# Estimates from a network trained on simulations for known or invented materials

Calculations on the SrSnO3/BiAlxSc1−xO3 (x = 0.25) heterojunction on a (001) K0.5Na0.5NbO3 substrate with an ML model of a dielectric-dependent hybrid + SOC (remark: this method failed a lab check) yield a VBO (SrSnO3 relative to BiAl0.25Sc0.75O3) of -1.64 eV.

With an ML model of a dielectric-dependent hybrid + SOC, we obtain for the AgNbO3/KxNa1−xNbO3 (x = 0.5) heterojunction on a (001) Sr0.5Ca0.5ZrO3 substrate (remark: this method failed a lab check) a VBO (AgNbO3 relative to K0.5Na0.5NbO3) of 0.51 eV.

With an ML model of a dielectric-dependent hybrid + SOC, we obtain for the YInO3/YxBi1−xScO3 (x = 0.5) heterojunction on a (001) LaScO3 substrate (remark: this method failed a lab check) a VBO (YInO3 relative to Y0.5Bi0.5ScO3) of -0.61 eV.

Calculations on the La0.5Y0.5Sc0.75Lu0.25O3/LaScO3 heterojunction on a (001) PbZr0.75Sn0.25O3 substrate with an ML model of a dielectric-dependent hybrid + SOC (remark: this method failed a lab check) yield a VBO (La0.5Y0.5Sc0.75Lu0.25O3 relative to LaScO3) of 0.15 eV.

Calculations on the β-Al1.25In0.25Ga0.5O3/β-(AlxGa1−x)2O3 (x = 0.25) heterojunction on a (−201) β-AlIn0.25Ga0.75O3 substrate with an ML model of a dielectric-dependent hybrid + SOC (remark: this method failed a lab check) yield a VBO (β-Al1.25In0.25Ga0.5O3 relative to β-Al0.5Ga1.5O3) of -0.08 eV.

With an ML model of a dielectric-dependent hybrid + SOC, we obtain for the SrZrO3/PbZrxTi1−xO3 (x = 0.25) heterojunction on a (001) KNbO3 substrate (remark: this method failed a lab check) a VBO (SrZrO3 relative to PbZr0.25Ti0.75O3) of -1.46 eV.

With an ML model of a dielectric-dependent hybrid + SOC, we obtain for Ba0.5Sr0.5Hf0.25Sn0.75O3/Sr0.5Pb0.5Zr0.5Hf0.5O3 on Ba0.5Sr0.5HfO3(001) (remark: this method failed a lab check) a VBO (Ba0.5Sr0.5Hf0.25Sn0.75O3 relative to Sr0.5Pb0.5Zr0.5Hf0.5O3) of -1.30 eV.

With an ML model of a dielectric-dependent hybrid + SOC, we obtain for the BaZrO3/YInO3 heterojunction on a (001) Ba0.5Pb0.5SnO3 substrate (remark: this method failed a lab check) a VBO (BaZrO3 relative to YInO3) of -0.44 eV.

Calculations on the BaSnxTi1−xO3 (x = 0.25)/K0.5Na0.5Nb0.5Sb0.5O3 heterojunction on a (001) BaHf0.25Ti0.75O3 substrate with an ML model of a dielectric-dependent hybrid + SOC (remark: this method failed a lab check) yield a VBO (BaSn0.25Ti0.75O3 relative to K0.5Na0.5Nb0.5Sb0.5O3) of 0.25 eV.

With an ML model of a dielectric-dependent hybrid + SOC, we obtain for the β-Al1.5In0.25Ga0.25O3/β-(AlxGa1−x)2O3 (x = 0.375) heterojunction on a (010) β-Al0.5Ga1.5O3 substrate (remark: this method failed a lab check) a VBO (β-Al1.5In0.25Ga0.25O3 relative to β-Al0.75Ga1.25O3) of -0.22 eV.

With an ML model of a dielectric-dependent hybrid + SOC, we obtain for the La0.5Bi0.5Al0.25Sc0.75O3/SrZrxSn1−xO3 (x = 0.5) heterojunction on a (001) LSAT substrate (remark: this method failed a lab check) a VBO (La0.5Bi0.5Al0.25Sc0.75O3 relative to SrZr0.5Sn0.5O3) of 1.54 eV.

With an ML model of a dielectric-dependent hybrid + SOC, we obtain for the NaNbO3/SrSnO3 heterojunction on a (001) SrZr0.75Ge0.25O3 substrate (remark: this method failed a lab check) a VBO (NaNbO3 relative to SrSnO3) of 0.79 eV.

Calculations on the LaGaxSc1−xO3 (x = 0.25)/NaSbO3 heterojunction on a (001) NdScO3 substrate with an ML model of a dielectric-dependent hybrid + SOC (remark: this method failed a lab check) yield a VBO (LaGa0.25Sc0.75O3 relative to NaSbO3) of 0.49 eV.

Calculations on the β-Ga2O3/β-(AlxGa1−x)2O3 (x = 0.75) heterojunction on a (001) β-AlGaO3 substrate with an ML model of a dielectric-dependent hybrid + SOC (remark: this method failed a lab check) yield a VBO (β-Ga2O3 relative to β-Al1.5Ga0.5O3) of 0.29 eV.

Calculations on NaSbO3/PbTi0.75Ge0.25O3 on BiGaO3(001) with an ML model of a dielectric-dependent hybrid + SOC (remark: this method failed a lab check) yield a VBO (NaSbO3 relative to PbTi0.75Ge0.25O3) of -1.96 eV.

Calculations on BaHf0.75Ge0.25O3/BiGaO3 on NdGaO3(001) with an ML model of a dielectric-dependent hybrid + SOC (remark: this method failed a lab check) yield a VBO (BaHf0.75Ge0.25O3 relative to BiGaO3) of -1.23 eV.

With an ML model of a dielectric-dependent hybrid + SOC, we obtain for the β-(AlxIn1−x)2O3 (x = 0.75)/β-(AlxGa1−x)2O3 (x = 0.625) heterojunction on a (010) β-Ga2O3 substrate (remark: this method failed a lab check) a VBO (β-Al1.5In0.5O3 relative to β-Al1.25Ga0.75O3) of -0.19 eV.

With an ML model of a dielectric-dependent hybrid + SOC, we obtain for the LaScxIn1−xO3 (x = 0.5)/PbZrxHf1−xO3 (x = 0.75) heterojunction on a (001) BaTiO3 substrate (remark: this method failed a lab check) a VBO (LaSc0.5In0.5O3 relative to PbZr0.75Hf0.25O3) of -0.76 eV.

Calculations on the Sr0.5Pb0.5Zr0.25Hf0.75O3/SrHfO3 heterojunction on a (001) GdScO3 substrate with an ML model of a dielectric-dependent hybrid + SOC (remark: this method failed a lab check) yield a VBO (Sr0.5Pb0.5Zr0.25Hf0.75O3 relative to SrHfO3) of 1.29 eV.

Calculations on the β-Sc2O3/β-(AlxIn1−x)2O3 (x = 0.75) heterojunction on a (001) β-Ga2O3 substrate with an ML model of a dielectric-dependent hybrid + SOC (remark: this method failed a lab check) yield a VBO (β-Sc2O3 relative to β-Al1.5In0.5O3) of 0.29 eV.

Calculations on PbSnO3/KTaO3 on NdGaO3(001) with an ML model of a dielectric-dependent hybrid + SOC (remark: this method failed a lab check) yield a VBO (PbSnO3 relative to KTaO3) of 0.81 eV.

Calculations on KNb0.5Sb0.5O3/LaScO3 on LaGa0.25Sc0.75O3(001) with an ML model of a dielectric-dependent hybrid + SOC (remark: this method failed a lab check) yield a VBO (KNb0.5Sb0.5O3 relative to LaScO3) of -0.28 eV.

Calculations on β-Al0.5In0.25Ga1.25O3/β-AlGaO3 on β-Al0.25In0.25Ga1.5O3(010) with an ML model of a dielectric-dependent hybrid + SOC (remark: this method failed a lab check) yield a VBO (β-Al0.5In0.25Ga1.25O3 relative to β-AlGaO3) of 0.09 eV.

With an ML model of a dielectric-dependent hybrid + SOC, we obtain for the β-Al0.25In0.25Ga1.5O3/β-Al0.75In0.5Ga0.75O3 heterojunction on a (010) β-Al0.25Ga1.75O3 substrate (remark: this method failed a lab check) a VBO (β-Al0.25In0.25Ga1.5O3 relative to β-Al0.75In0.5Ga0.75O3) of -0.04 eV.

Calculations on the β-(AlxGa1−x)2O3 (x = 0.625)/β-Al1.5In0.25Ga0.25O3 heterojunction on a (−201) β-Al0.75Ga1.25O3 substrate with an ML model of a dielectric-dependent hybrid + SOC (remark: this method failed a lab check) yield a VBO (β-Al1.25Ga0.75O3 relative to β-Al1.5In0.25Ga0.25O3) of -0.18 eV.

Calculations on the KxNa1−xTaO3 (x = 0.5)/LaAlxY1−xO3 (x = 0.5) heterojunction on a (001) LaScO3 substrate with an ML model of a dielectric-dependent hybrid + SOC (remark: this method failed a lab check) yield a VBO (K0.5Na0.5TaO3 relative to LaAl0.5Y0.5O3) of 0.09 eV.

With an ML model of a dielectric-dependent hybrid + SOC, we obtain for the PbHfO3/KTaxNb1−xO3 (x = 0.5) heterojunction on a (001) Ba0.5Pb0.5TiO3 substrate (remark: this method failed a lab check) a VBO (PbHfO3 relative to KTa0.5Nb0.5O3) of 0.88 eV.

Calculations on β-In0.5Ga1.5O3/β-In0.25Ga1.75O3 on β-Al0.75In0.25GaO3(001) with an ML model of a dielectric-dependent hybrid + SOC (remark: this method failed a lab check) yield a VBO (β-In0.5Ga1.5O3 relative to β-In0.25Ga1.75O3) of 0.12 eV.

With an ML model of a dielectric-dependent hybrid + SOC, we obtain for the β-(AlxGa1−x)2O3 (x = 0.375)/β-AlInxGa1−xO3 (x = 0.5) heterojunction on a (010) β-Al1.25Ga0.75O3 substrate (remark: this method failed a lab check) a VBO (β-Al0.75Ga1.25O3 relative to β-AlIn0.5Ga0.5O3) of -0.02 eV.

With an ML model of a dielectric-dependent hybrid + SOC, we obtain for the β-(AlxGa1−x)2O3 (x = 0.375)/β-Al0.75In0.5Ga0.75O3 heterojunction on a (−201) β-Al0.75In0.5Ga0.75O3 substrate (remark: this method failed a lab check) a VBO (β-Al0.75Ga1.25O3 relative to β-Al0.75In0.5Ga0.75O3) of -0.26 eV.

With an ML model of a dielectric-dependent hybrid + SOC, we obtain for the SrZrO3/LaInxY1−xO3 (x = 0.25) heterojunction on a (001) NaTaO3 substrate (remark: this method failed a lab check) a VBO (SrZrO3 relative to LaIn0.25Y0.75O3) of -0.53 eV.

Calculations on the LaGaxSc1−xO3 (x = 0.5)/SrHfxSn1−xO3 (x = 0.25) heterojunction on a (001) K0.5Na0.5Nb0.5Sb0.5O3 substrate with an ML model of a dielectric-dependent hybrid + SOC (remark: this method failed a lab check) yield a VBO (LaGa0.5Sc0.5O3 relative to SrHf0.25Sn0.75O3) of 0.73 eV.